Estimated by a model fitted to DFT

fluorite CaF2, Sn_Ca-V_Ca pair, q = 0; estimated r2SCAN; hopping barrier for long-range diffusion: 2.39 eV
zinc-blende BAs, Ti substituting B and migrating via a B vacancy carrying total charge -1; ML-estimated r2SCAN; diffusion barrier: 3.74 eV